Estimated by a model fitted to DFT

{"compound": "c-In2O3", "system": "Sb_In-Mn_i pair", "method": "ML-HSE06", "remark": "shallow levels aren't counted", "E(+3/+2) − E_VBM [eV]": 1.8}